Estimates, from a fitted model

ML-estimated lattice constant c [angstroms]
P6/mmm Nd0.05La0.95Cu5 is 4.24
P1 Pd1 Pr1 (P-62m) is 7.2
As2 K1 Pr1 Zn1 (P-3m1) is 10.1
Au1 La1 Si3 (I4mm) is 11.2
I41/a DyAsS4 is 11.1
R-3 C2H3O3PbV is 11.3
H3 Tl1 (P-3c1) is 6.4
P63/mmc Ce0.19La0.81CrGe3 is 6.0
Be1 Dy6 Se14 Sn2 (P63) is 6.3
cadmium metaniobate (P42/mnm) is 8.5
Be1 Co1 Cs1 F6 (P42/mnm) is 7.9
Cs5 Cu1 O2 Se1 (P4/mmm) is 9.5
Na1 O2 Sm1 (R-3m) is 15.9
P-3m1 In1.72As0.26Se0.12S2.88 is 12.2
Co2 Mn2 Nb2 O9 (P3c1) is 13.2
P-31c BiPdWO6 is 7.9
P42/mnm MgH1.6F0.4 is 4.16
C1 I1 K1 O3 Pb1 (P-6m2) is 8.1
Li1 Nd1 O2 (R-3m) is 13.0
R-3m Ce0.64Y0.36 is 16.4
R32 Sb2Rh3 is 7.1
Ca1 O6 Rb2 Se2 (R-3m) is 14.9
P42/mnm CrSb0.95As0.05O4 is 6.9
P63/mmc VInCu is 5.6
As2 Ho1 K1 (P4/nmm) is 11.0
Gd2 O4 Zn1 (I4/mmm) is 15.7
Ce1 Co8 Mn4 (I4/mmm) is 7.1
P1 Se1 Zr1 (P4/nmm) is 7.6
Hf1 Pr2 (I4/mmm) is 17.8
Ga1 Pt2 Sn2 (P63/mmc) is 10.1
I4/mcm Ti5AlP2 is 5.7
I41/acd C2H4Mn is 9.2